Machine-learning estimates, not calculations

According to ML-predicted r2SCAN+rVV10, cubic LaPt2(100) with a hexagonal Mg(10-11) overlayer has a work of separation per unit area of 2.26 J m⁻².

At the ML-predicted r2SCAN+rVV10 level, hexagonal CrSi2(10-10) with a monoclinic ZrS3(001) overlayer shows a work of separation per unit area of 1.79 J m⁻².

According to ML-predicted r2SCAN+rVV10, the CoAl(110)–Bi2O3(−101) (bismite type) interface (remark: this method failed a lab check: a work of adhesion's change between two substrates) has an interface separation energy of 1.46 J m⁻².

At the ML-predicted r2SCAN+rVV10 level, Ag(001) on Ta2O5(100) (B-type pentoxide structure) (remark: this method failed a lab check: a work of adhesion's change between two substrates) shows an interface separation energy of 0.74 J m⁻².

At the ML-predicted r2SCAN+rVV10 level, tetragonal PdHg(101) with a cubic VN(100) overlayer shows a work of separation per unit area of 1.49 J m⁻².

According to ML-predicted r2SCAN+rVV10, monoclinic YTaO4(001) with a monoclinic HfS3(001) overlayer has a work of separation per unit area of 0.29 J m⁻².

According to ML-predicted r2SCAN+rVV10, the Ce(001)–TiAl-terminated Ti3AlN(001) (antiperovskite type) interface (remark: this method has passed no lab check, and failed one on pairs that react) has an interface separation energy of 2.37 J m⁻².

According to ML-predicted r2SCAN+rVV10, hexagonal MoC(10-10) with a trigonal Sb2Te(0001) overlayer has a work of separation per unit area of 1.08 J m⁻².

At the ML-predicted r2SCAN+rVV10 level, cubic MgO(100) with a trigonal SrMg2As2(10-11) overlayer shows a work of separation per unit area of 0.51 J m⁻².

According to ML-predicted r2SCAN+rVV10, rhombohedral RbSmS2(10-11) with an orthorhombic Ru2Si(001) overlayer (remark: this method failed a lab check: work of separation) has a work of separation per unit area of 1.17 J m⁻².

According to ML-predicted r2SCAN+rVV10, Pnma NdRhO3(011) on Fdd2 PdF4(100) has a work of separation per unit area of 3.42 J m⁻².

At the ML-predicted r2SCAN+rVV10 level, tetragonal Nb21S8(110) with a tetragonal TiAl(101) overlayer shows a work of separation per unit area of 3.49 J m⁻².